Rough figures, taken from calculations and perturbed at random.

In this work, the relative energy of the most stable configuration found at 4.81 Å separation (q = 0, closest pair set to zero) for a Mg–vacancy defect pair (Mg_Zr–Va_O) in monoclinic zirconium oxide at the approximate DFT (r2SCAN) level is about 0.97 eV.
The approximate r2SCAN with HSE06 band edges data give the hole Schottky barrier for Cr on 3C-SiC(110) (remark: this method failed its lab check) as 1.49 eV.
Within the approximate hybrid DFT (HSE06) approximation, the E_m along [0 1 0] for vacancy-mediated La diffusion on the Al sublattice in aluminium oxide (C2/m, θ-phase, q=-3) (remark: The r2SCAN search in the smaller supercell gave a path whose top lies 0.3 eV above this path's highest saddle in that same cell) takes the value 2.7 eV.
Approximate hybrid DFT (HSE06) | a F–Fe defect pair (F_O–Fe_Ga) in beta-gallia | E_bind (neutral pair from neutral constituents, energy released on pairing) | about 0.5 eV
Here the relative energy of an interstitial in bulk silicon (main interface site as zero) for F as an interstitial at the interface of Si0.75Ge0.25 on Si(110) (1.19×10¹⁴ per cm²) (remark: the alloy is an ordered stand-in) is given by approximate hybrid DFT (HSE06) as about 0.06 eV.
With the approximate hybrid DFT (HSE06) functional, the E_bind (neutral pair from neutral constituents, energy released on pairing) for an Al–Be defect pair (Al_Ga–Be_Ga) in hexagonal gallium mononitride works out to -0.09 eV.
Density functional theory with approximate DFT (r2SCAN) puts the trap level E_t − E_v (0/−) for a Hf-on-Al substitution (Hf_Al) in wurtzite aluminium nitride at 4.95 eV.
In approximate hybrid DFT (HSE06), the trap depth E_c − E_t (+/0) associated with an Al–Pt defect pair (Al_Si–Pt_Si) in diamond cubic elemental silicon (Fd3̄m) is 0.8 eV.
The approximate DFT (r2SCAN) value of the trap level E_t − E_v (3+/+) for S on O's site next to Sn on Si's site in alpha-quartz SiO2 (P3221) (remark: S_O–Sn_Si(+3) may not be converged) is about -0.01 eV.
Within the approximate hybrid DFT (HSE06) approximation, the E_bind (neutral pair from neutral constituents, energy released on pairing) for Li on Zn's site next to a vacancy of Zn in InGaZnO4 (P2/m, an ordered alloy) (remark: the host may rearrange around Li_Zn–v_Zn(0); the host may rearrange around v_Zn(0)) takes the value about 1.06 eV.
Going by approximate PBE0, the trap depth E_c − E_t (−/2−) for B on Mg's site next to Li on Mg's site in MgO (Fm-3m) (remark: at or just beyond a band edge in HSE06) should be 0.50 eV.
